Learned estimates of DFT results for known or invented materials:

- amorphous SiO2/HfO2 with an oxide layer of 75% Ce and 25% Zr: ML-r2SCAN (remark: a learned potential made the glass; this method failed a lab check; the HfO2 is largely crystalline) threshold voltage shift -0.440 V
- amorphous SiO₂/HfO₂ gate stack with 75% Tl–25% Y oxide dipole layer: ML-r2SCAN (remark: a learned potential made the glass; this method failed a lab check; the HfO2 is largely crystalline) threshold voltage shift -1.024 V
- amorphous SiO2/HfO2 with an oxide layer of 75% La and 25% Gd: ML-r2SCAN (remark: a learned potential made the glass; this method failed a lab check; the HfO2 is largely crystalline) threshold voltage shift -0.608 V
- amorphous SiO₂/HfO₂ gate stack with 75% Pm–25% Lu oxide dipole layer: ML-r2SCAN (remark: a learned potential made the glass; this method failed a lab check; the HfO2 is largely crystalline) threshold voltage shift -0.476 V
- SiO₂/HfO₂ (amorphous, dipole layer: Sr oxide, cation dose: 3.6×10¹⁴/cm²): ML-r2SCAN (remark: a learned potential made the glass; this method failed a lab check; the HfO2 is largely crystalline) threshold voltage shift -1.148 V
- amorphous SiO₂/HfO₂ gate stack with 50% Be–50% Tc oxide dipole layer: ML-r2SCAN (remark: a learned potential made the glass; this method failed a lab check; the HfO2 is largely crystalline) threshold voltage shift -0.084 V
- amorphous SiO2/HfO2 with an oxide layer of 75% Sc and 25% La: ML-r2SCAN (remark: a learned potential made the glass; this method failed a lab check; the HfO2 is largely crystalline) threshold voltage shift -0.282 V
- amorphous SiO₂/HfO₂ gate stack with 50% Al–50% Tm oxide dipole layer: ML-r2SCAN (remark: a learned potential made the glass; this method failed a lab check; the HfO2 is largely crystalline) threshold voltage shift -0.090 V
- amorphous SiO₂/HfO₂ gate stack with 50% Pr–50% Sr oxide dipole layer: ML-r2SCAN (remark: a learned potential made the glass; this method failed a lab check; the HfO2 is largely crystalline) threshold voltage shift -0.948 V
- amorphous SiO₂/HfO₂ gate stack with 75% Zr–25% Po oxide dipole layer: ML-r2SCAN (remark: a learned potential made the glass; this method failed a lab check; the HfO2 is largely crystalline) threshold voltage shift -0.532 V
- SiO₂/HfO₂ (amorphous, dipole layer: Te oxide, cation dose: 10.9×10¹⁴/cm²): ML-r2SCAN (remark: a learned potential made the glass; this method failed a lab check; the HfO2 is largely crystalline) threshold voltage shift -0.913 V
- amorphous SiO2/HfO2 with an oxide layer of 50% Ba and 50% La, at 10.9×10¹⁴ cations/cm²: ML-r2SCAN (remark: a learned potential made the glass; this method failed a lab check; the HfO2 is largely crystalline) threshold voltage shift -1.063 V
- amorphous SiO₂/HfO₂ gate stack with 75% Ga–25% P oxide dipole layer: ML-r2SCAN (remark: a learned potential made the glass; this method failed a lab check; the HfO2 is largely crystalline) threshold voltage shift -0.002 V
- amorphous SiO₂/HfO₂ gate stack with 75% Sc–25% Sr oxide dipole layer: ML-r2SCAN (remark: a learned potential made the glass; this method failed a lab check; the HfO2 is largely crystalline) threshold voltage shift -0.453 V
- amorphous SiO2/HfO2 with an oxide layer of 50% Ac and 50% Ho: ML-r2SCAN (remark: a learned potential made the glass; this method failed a lab check; the HfO2 is largely crystalline) threshold voltage shift -0.476 V
- amorphous SiO₂/HfO₂ gate stack with 50% Ba–50% Nd oxide dipole layer: ML-r2SCAN (remark: a learned potential made the glass; this method failed a lab check; the HfO2 is largely crystalline) threshold voltage shift -1.039 V
- amorphous SiO2/HfO2 with an oxide layer of 75% U and 25% Zr: ML-r2SCAN (remark: a learned potential made the glass; this method failed a lab check; the HfO2 is largely crystalline) threshold voltage shift -0.202 V
- amorphous SiO₂/HfO₂ gate stack with 50% In–50% Na oxide dipole layer: ML-r2SCAN (remark: a learned potential made the glass; this method failed a lab check; the HfO2 is largely crystalline) threshold voltage shift -0.976 V
- amorphous SiO2/HfO2 with an oxide layer of 75% Li and 25% V: ML-r2SCAN (remark: a learned potential made the glass; this method failed a lab check; the HfO2 is largely crystalline) threshold voltage shift -0.825 V
- amorphous SiO2/HfO2 with an oxide layer of 50% Po and 50% Ti: ML-r2SCAN (remark: a learned potential made the glass; this method failed a lab check; the HfO2 is largely crystalline) threshold voltage shift -0.741 V
- amorphous SiO₂/HfO₂ gate stack with 75% Al–25% Sc oxide dipole layer: ML-r2SCAN (remark: a learned potential made the glass; this method failed a lab check; the HfO2 is largely crystalline) threshold voltage shift 0.070 V
- amorphous SiO₂/HfO₂ gate stack with 75% Ge–25% Pm oxide dipole layer: ML-r2SCAN (remark: a learned potential made the glass; this method failed a lab check; the HfO2 is largely crystalline) threshold voltage shift -0.183 V
- amorphous SiO₂/HfO₂ gate stack with 75% Pm–25% Nb oxide dipole layer: ML-r2SCAN (remark: a learned potential made the glass; this method failed a lab check; the HfO2 is largely crystalline) threshold voltage shift -0.404 V
- amorphous SiO₂/HfO₂ gate stack with 50% Nd–50% Tl oxide dipole layer: ML-r2SCAN (remark: a learned potential made the glass; this method failed a lab check; the HfO2 is largely crystalline) threshold voltage shift -0.870 V
- a-SiO₂/a-HfO₂ interface with Dy–Gd oxide interlayer (cation ratio 50:50, total cation dose 3.6×10¹⁴ cm⁻²): ML-r2SCAN (remark: a learned potential made the glass; this method failed a lab check; the HfO2 is largely crystalline) threshold voltage shift -0.416 V
- amorphous SiO2/HfO2 with an oxide layer of 75% Al and 25% Sr: ML-r2SCAN (remark: a learned potential made the glass; this method failed a lab check; the HfO2 is largely crystalline) threshold voltage shift -0.286 V
- amorphous SiO₂/HfO₂ gate stack with 50% Nb–50% Te oxide dipole layer: ML-r2SCAN (remark: a learned potential made the glass; this method failed a lab check; the HfO2 is largely crystalline) threshold voltage shift -0.635 V
- amorphous SiO2/HfO2 with an oxide layer of 50% Po and 50% Zr: ML-r2SCAN (remark: a learned potential made the glass; this method failed a lab check; the HfO2 is largely crystalline) threshold voltage shift -0.679 V
- a-SiO₂/a-HfO₂ interface with Eu–Po oxide interlayer (cation ratio 50:50, total cation dose 10.9×10¹⁴ cm⁻²): ML-r2SCAN (remark: a learned potential made the glass; this method failed a lab check; the HfO2 is largely crystalline) threshold voltage shift -0.781 V
- amorphous SiO₂/HfO₂ gate stack with 75% Zr–25% Sr oxide dipole layer: ML-r2SCAN (remark: a learned potential made the glass; this method failed a lab check; the HfO2 is largely crystalline) threshold voltage shift -0.417 V
- amorphous SiO2/HfO2 with an oxide layer of 75% Al and 25% Ga: ML-r2SCAN (remark: a learned potential made the glass; this method failed a lab check; the HfO2 is largely crystalline) threshold voltage shift 0.195 V
- amorphous SiO₂/HfO₂ gate stack with 75% Al–25% Na oxide dipole layer: ML-r2SCAN (remark: a learned potential made the glass; this method failed a lab check; the HfO2 is largely crystalline) threshold voltage shift -0.460 V